Estimated by a model fitted to DFT

[estimated DFT-HSE06] corundum (aluminum oxide), Be-Zr pair (Be_Al–Zr_Al) (remark: shallow levels aren't counted): charge-state transition level (2+/1+) referenced to the VBM = 0.49 eV
[surrogate DFT-HSE06] wurtzite beryllium oxide [P6₃mc, no. 186], Ba-N pair (Ba_Be–N_O) (remark: shallow levels aren't counted): acceptor ionization energy (0/1-) = 3.73 eV